Within ML-r2SCAN, trigonal FeIrP6 [P3m1, no. 156] is found to have a predicted electronic band gap Eg with SOC included of 0.01 eV. Within ML-r2SCAN with spin–orbit coupling, Al4SnSe7 [Pc] is found to have a r2SCAN+SOC band gap of 2.78 eV.